Surrogate-model predictions

Q: What does ML-predicted hybrid DFT (HSE06) give for the barium–sodium complex (BaHf–NaHf) in monoclinic hafnium(IV) oxide (P21/c)?
A: The complex binding energy for Fermi level at the host's own trapped hole's level (energy cost of separating the pair) is 0.76 eV.

Q: What does ML-estimated hybrid DFT (HSE06) give for Au on Si's site next to vanadium (V, which isn't a vacancy) on Si's site in 4H-SiC (P63mc)?
A: The complex binding energy for Au_Si′ + vanadium_Si• → (Au_Si-vanadium_Si)× (energy cost of separating the pair) is 0.93 eV.

Task: estimate the ML-hybrid DFT (HSE06) result for the tantalum–sodium complex (Ta_Al–Na_i) in 2H-aluminium nitride.
Answer: complex binding energy for Ta_Al• + Na_i• → (Ta_Al-Na_i)•• (energy cost of separating the pair) -0.26 eV

Task: estimate the ML-hybrid DFT (HSE06) result for the carbon–sodium complex (C_Al–Na_i) in α-aluminum(III) oxide (R-3c).
Answer: complex binding energy for C_Al′′′ + Na_i′ → (C_Al-Na_i)′′′′ (energy cost of separating the pair) 4.17 eV

Q: What does surrogate hybrid DFT (HSE06) give for the yttrium–gallium complex (Y_Ga–Ga_i) in wurtzite gallium mononitride?
A: The complex binding energy for Y_Ga× + Ga_i••• → (Y_Ga-Ga_i)••• (energy cost of separating the pair) is 1 eV.